Machine-learning estimates, not calculations

Within ML-r²SCAN+rVV10, hexagonal chromium aluminum carbide (0001) on top of orthorhombic tin tungstate (010) (remark: this method failed a lab check: work of separation) is found to have a separation work of 1.31 J/m².
tantalum nitride (10-11) (P-62m) on top of monoclinic cobalt monogermanide (110) was studied in ML-r²SCAN+rVV10, where its separation work equals 3.22 J/m².
Within ML-r²SCAN+rVV10, cubic tantalum(100) on top of monoclinic tantalum oxynitride (100) (remark: this method failed a lab check: work of separation) is found to have a separation work of 3 J/m².
Pnma TiSi(210) on Pm-3m LiTl(110) was studied in ML-r²SCAN+rVV10, where its separation work equals 1.52 J/m².
the interface between titanium aluminide (101) and sodium oxide (110) (antifluorite type) was studied in ML-r²SCAN+rVV10 (remark: this method failed a lab check: a work of adhesion's change between two substrates), where its ideal work of separation (W_sep) equals 1.38 J/m².
Within ML-r²SCAN+rVV10, cubic sodium bromide (100) on top of hexagonal cadmium bromide (0001) [4H polytype] is found to have a separation work of 0.16 J/m².
Within ML-r²SCAN+rVV10, I41/amd Sn(101) on Cmc21 BaMgF4(010) (remark: this method failed a lab check: work of separation) is found to have a separation work of 0.27 J/m².
Within ML-r²SCAN+rVV10, rhombohedral Zr3O(10-11) on top of cubic ScRh3(100) is found to have a separation work of 4.87 J/m².
I41md TaP(001) on Pm-3m TmIn3(100) was studied in ML-r²SCAN+rVV10, where its separation work equals 4.07 J/m².
Within ML-r²SCAN+rVV10, cubic silver(111) on top of tetragonal Ti5Te4(110) is found to have a separation work of 1.02 J/m².
Within ML-r²SCAN+rVV10, Fd-3m Bi2Ru2O7(111) on P63/mmc V2AlC(0001) is found to have a separation work of 4.57 J/m².
I4/mmm NbPd3(112) on Pm-3m TbZn(110) was studied in ML-r²SCAN+rVV10, where its separation work equals 3.29 J/m².
Within ML-r²SCAN+rVV10, hexagonal ruthenium(0001) on top of tetragonal cobalt(II) fluoride (100) (remark: this method failed a lab check: work of separation) is found to have a separation work of 0.95 J/m².
Within ML-r²SCAN+rVV10, cubic HoHg(110) on top of monoclinic ditellurium pentoxide (001) (remark: this method failed a lab check: work of separation) is found to have a separation work of 2.82 J/m².
Within ML-r²SCAN+rVV10, orthorhombic Cu3Al(100) on top of hexagonal palladium silicide (10-10) is found to have a separation work of 3.09 J/m².
Within ML-r²SCAN+rVV10, the interface between hafnium(0001) and lithium carbonate (001) (zabuyelite type) (remark: this method failed a lab check: a work of adhesion's change between two substrates) is found to have an ideal work of separation (W_sep) of 0.48 J/m².
Within ML-r²SCAN+rVV10, the interface between gold(001) and lead(II) oxide (001) (litharge type) (remark: this method failed a lab check: a work of adhesion's change between two substrates) is found to have an ideal work of separation (W_sep) of 0.93 J/m².
Within ML-r²SCAN+rVV10, Fm-3m GeTe(100) on I-42d CdSnAs2(100) is found to have a separation work of 0.51 J/m².
Ca(111) on NiGe(011) (MnP structure) was studied in ML-r²SCAN+rVV10 (remark: this method has passed no lab check, and failed one on pairs that react), where its ideal work of separation (W_sep) equals 2.41 J/m².
tetragonal Bi2OS2(001) on top of rhombohedral strontium nitride bromide (0001) was studied in ML-r²SCAN+rVV10, where its separation work equals 0.22 J/m².
Pm-3m TaIr3(111) on Pm-3m ScPd3(111) was studied in ML-r²SCAN+rVV10, where its separation work equals 4.94 J/m².
hexagonal Ti2InN(0001) on top of tetragonal indium(110) was studied in ML-r²SCAN+rVV10, where its separation work equals 3.06 J/m².
tetragonal zirconium silicon selenide (001) on top of orthorhombic strontium carbonate (101) was studied in ML-r²SCAN+rVV10 (remark: this method failed a lab check: work of separation), where its separation work equals 0.28 J/m².
cubic copper(100) on top of orthorhombic rhodium(III) oxide (100) was studied in ML-r²SCAN+rVV10 (remark: this method failed a lab check: work of separation), where its separation work equals 2.46 J/m².
Within ML-r²SCAN+rVV10, Pm-3m ZrRu(110) on Pnma FeB(001) is found to have a separation work of 3.83 J/m².
Within ML-r²SCAN+rVV10, cubic copper(111) on top of titanium disilicide (111) (Fddd) is found to have a separation work of 2.57 J/m².
Within ML-r²SCAN+rVV10, monoclinic gadolinium niobate (110) on top of rhombohedral calcium cyanamide (11-20) is found to have a separation work of 1.2 J/m².
Within ML-r²SCAN+rVV10, tetragonal HgCdTe2(100) [zincblende (110)] on top of monoclinic indium niobate (110) is found to have a separation work of 0.58 J/m².
rhombohedral HgIn(10-14) on top of tetragonal MnPd(110) was studied in ML-r²SCAN+rVV10, where its separation work equals 2.25 J/m².
Within ML-r²SCAN+rVV10, hexagonal chromium aluminum carbide (0001) on top of hexagonal cadmium sulfide (11-20) (remark: this method failed a lab check: work of separation) is found to have a separation work of 2.4 J/m².
Within ML-r²SCAN+rVV10, cubic rhodium(100) on top of triclinic HZO(110) [baddeleyite (110)] (remark: this method failed a lab check: work of separation) is found to have a separation work of 1.81 J/m².
tetragonal ditungsten boride (101) on top of cubic SrPd2(100) was studied in ML-r²SCAN+rVV10, where its separation work equals 3.19 J/m².